Compound  Space group  Theory  Elastic stiffness constant C33 [GPa]
OSi3  P2_1/m  ML-DFT (r2SCAN)  136